Properties predicted by machine learning for possibly hypothetical materials

| Compound | Space group | System | Functional | Work function φ [eV] |
|---|---|---|---|---|
| Si3SbSnS2 | R-3m | (01-15) surface | ML-DFT-r2SCAN | 4.77 |
| Zr4La(1 2 1) | Imma | - | ML-DFT-r2SCAN | 3.28 |
| Pt6Ni5(0 0 1) | C2/m | - | ML-DFT-r2SCAN | 5.01 |
| SnRh8(1 1 0) | I4/mmm | - | ML-r²SCAN+rVV10 | 4.93 |
| GaCuY2(1 0 0) | Fm-3m | - | ML-DFT-r2SCAN | 3.73 |
| fcc germanium(1 0 0) | - | - | ML-r²SCAN+rVV10 | 4.65 |
| AlPd3Mn2(01-15) | R-3m | - | ML-DFT-r2SCAN | 4.34 |
| La2SrSb2(10-11) | R-3m | - | ML-DFT-r2SCAN | 2.64 |